Estimated by a model fitted to DFT

With estimated HSE, we obtain for a Na–Ru defect pair (Na_i–Ru_C) in 4H-SiC (P63mc) a binding energy (positive if they attract) (Ru_C(+1) + Na_i(+1) → Ru_C–Na_i(+2)) of 0.08 eV.
Calculations on interstitial Br (Br_i) diffusion in zinc-blende ZnTe (F-43m) (singly positive) with ML-predicted r²SCAN yield a migration barrier of 0.66 eV.
Calculations on a Zr–Ge defect pair (ZrGa–GeIn) in ZnGaInO4 (P2/m) (ordered mixed crystal) with ML-predicted HSE yield a binding energy (positive if they attract) (Fermi level at the conduction band's bottom) of -0.18 eV.
With ML-estimated HSE, we obtain for a Zn–Br defect pair (ZnSi–BrN) in β-Si3N4 (remark: shallow levels aren't counted) a transition level above valence band (+1/0) of 0.53 eV.
Calculations on interstitial Cu next to interstitial Cu in monoclinic HfO2 (P21/c) with ML-predicted HSE yield a binding energy (positive if they attract) (Cu_i(-1) + Cu_i(+1) → Cu_i–Cu_i(0)) of 1.02 eV.
With ML-estimated HSE, we obtain for interstitial Mo (Mo_i) diffusion in θ-Al2O3 (C2/m) (triply positive) a migration barrier of 1.53 eV.
With ML-predicted HSE, we obtain for Be on Si's site next to interstitial N in HfSiO4 (I41/amd) (remark: shallow levels aren't counted) a transition level above valence band (0/-1) of 3.17 eV.
Calculations on W migration by the interstitial mechanism in ZnSe (F-43m) (zinc-blende, charge +1) with surrogate r²SCAN yield a migration barrier of 0.96 eV.
Calculations on Si on O's site next to interstitial Ni in bixbyite In2O3 (Ia-3) with ML-predicted HSE (remark: shallow levels aren't counted) yield a transition level above valence band (+1/0) of 2.21 eV.
Calculations on a Te–Mn defect pair (TeN–MnAl) in wurtzite AlN (P63mc) with ML-predicted HSE yield a binding energy (positive if they attract) (Mn_Al(-1) + Te_N(0) → Mn_Al–Te_N(-1)) of 1.29 eV.
Calculations on Al on Si's site next to Bi on Si's site in diamond cubic Si (Fd-3m) with estimated HSE yield a binding energy (positive if they attract) (Al_Si(-1) + Bi_Si(+1) → Al_Si–Bi_Si(0)) of 0.67 eV.
Calculations on W on Ge's site next to interstitial Cl in α-quartz GeO2 (P3121) with surrogate HSE (remark: shallow levels aren't counted) yield a transition level above valence band (0/-1) of 4.22 eV.
With ML-predicted HSE, we obtain for W on Ga's site next to interstitial Li in wurtzite GaN (P63mc) a binding energy (positive if they attract) (W_Ga(0) + Li_i(+1) → W_Ga–Li_i(+1)) of 0.27 eV.
With estimated HSE, we obtain for Sn on Ga's site next to interstitial Cl in β-Ga2O3 (C2/m) a binding energy (positive if they attract) (Sn_Ga(+1) + Cl_i(-1) → Sn_Ga–Cl_i(0)) of 0.62 eV.
Calculations on In on Ga's site next to interstitial Cl in zinc-blende GaAs (F-43m) with ML-HSE yield a binding energy (positive if they attract) (In_Ga(0) + Cl_i(-1) → In_Ga–Cl_i(-1)) of 0.15 eV.
With surrogate HSE, we obtain for a La–Ge defect pair (LaY–GeY) in C-type Y2O3 a binding energy (positive if they attract) (Ge_Y(-3) + La_Y(0) → Ge_Y–La_Y(-3)) of 0.24 eV.
Calculations on Te on O's site next to Ti on Zr's site in monoclinic ZrO2 (P21/c) with ML-predicted HSE (remark: shallow levels aren't counted) yield a transition level below conduction band (+4/+2) of 3.95 eV.
With surrogate r²SCAN, we obtain for vanadium migration by the vacancy mechanism in TaC (Fm-3m) (rock-salt, on Ta's site, paired with a vacancy of Ta) a migration barrier of 4.8 eV.
Calculations on interstitial Ag (Ag_i) diffusion in rutile TiO2 (P42/mnm) (triply positive) with ML-estimated r²SCAN yield a migration barrier of 0.7 eV.
Calculations on P on Si's site next to Y on Si's site in alpha-quartz SiO2 (P3221) with estimated HSE yield a binding energy (positive if they attract) (between neutral defects) of 6.09 eV.
Calculations on Ge migration by the interstitial mechanism in Sc2O3 (Ia-3) (bixbyite, charge +4) with ML-estimated r²SCAN yield a migration barrier of 2 eV.
With ML-estimated HSE, we obtain for diffusion of Zn-site Be via Zn vacancies in zinc-blende ZnS (F-43m) (doubly negative) a migration barrier of 1.58 eV.
Calculations on interstitial Ag (Ag_i) diffusion in hexagonal La2O3 (P-3m1) (net charge 0) with ML-r²SCAN yield a migration barrier of 0.76 eV.
With estimated HSE, we obtain for interstitial Co (Co_i) diffusion in diamond-cubic Ge (Fd-3m) (doubly positive) a migration barrier of 0.46 eV.